InZn2CuS4 in #121 by ML-r2SCAN with spin–orbit coupling → linear-in-k valence-band spin-splitting parameter 0.0681 eV Å
HgRaF4 in #15 by ML-r2SCAN shifted to the HSE06 gap → refractive index n (λ = 589 nm) 1.62
Al7In5Ba in #44 by ML-r²SCAN → real relative permittivity (n² − k²) at 633 nm -35.0
NaAuCl4 in Immm by ML-r2SCAN+rVV10 → ΔE(VB1–VB2) 0.078 eV